Estimates, from a fitted model

# ML-estimated bulk modulus [GPa]; ML-estimated heat of formation [eV/atom]; ML-estimated highest phonon frequency [cm⁻¹]; ML-estimated volume per atom [Å³]; ML-estimated shear modulus [gigapascals]
Ni2C3: 218 0.21 1235 8.79 89
Sr<sub>2</sub>P<sub>2</sub>H<sub>10</sub>SiCl<sub>2</sub>O<sub>11</sub>: 37.9 -1.89 2900 11.49 18.6
CuGd<sub>3</sub>KSi<sub>3</sub>O<sub>12</sub>: 112 -3.17 1025 13.29 48.2
Sm<sub>0.6</sub>Gd<sub>2.4</sub>SbO<sub>3</sub>: 93 -3.04 514 19.33 41.6
Eu<sub>9</sub>P<sub>9</sub>O<sub>29</sub>: 76 -3.09 995 14.39 39.7
AgV<sub>6</sub>SO<sub>13</sub>: 95 -2.20 987 12.37 38.3
SrMn0.15Sb0.85O3: 149 -2.44 750 13.33 66
CdAsTe (P2<sub>1</sub>/c, no. 14): 39.7 -0.26 220 27.3 19.1
CuCrO<sub>3</sub>: 159 -1.55 678 9.66 68
Zn<sub>0.666</sub>Co<sub>0.074</sub>Fe<sub>0.18</sub>Mg<sub>0.08</sub>Al<sub>2</sub>O<sub>4</sub>: 212 -3.04 811 9.57 103
Mn<sub>0.976</sub>Ga<sub>0.011</sub>Ca<sub>0.003</sub>Mg<sub>0.001</sub>CO<sub>3</sub>: 112 -1.85 1442 10.31 47.8
PC<sub>2</sub>S<sub>2</sub>Ru<sub>3</sub>: 155 -0.19 984 13.92 64
Mg<sub>2</sub>LaRbH<sub>8</sub>: 32.9 -0.41 1454 13.13 26.4
LiNi4Sn12: 82 -0.22 250 20.6 36.8
Ba<sub>0.63</sub>Cu<sub>0.37</sub>O: 95 -2.17 494 16.75 45.1
Cr<sub>4</sub>O<sub>8</sub>Sn: 206 -2.23 736 10.33 99
AgInSi<sub>2</sub>O<sub>6</sub> (C2/c, no. 15): 121 -2.39 1055 12.06 52
TaYb<sub>3</sub>Se<sub>2</sub>O<sub>11</sub>: 102 -2.69 875 13.22 54
CoCr<sub>2</sub>Dy<sub>2</sub>O<sub>7</sub>: 185 -2.88 691 11.11 88
KGaH6O0.94Se0.06: 12.6 -0.48 2487 12.91 7.9
Fe<sub>0.47</sub>Se<sub>0.53</sub>: 31.4 -0.34 274 18.79 18.6
Cd0.98Sr0.02Se: 52 -0.75 193 28.2 14.7
Na0.6225Cs0.2075Fe1.72Se2 (I4/mmm): 26.7 -0.65 301 22.5 13.0
TaTe: 53 -0.32 205 23.8 28.8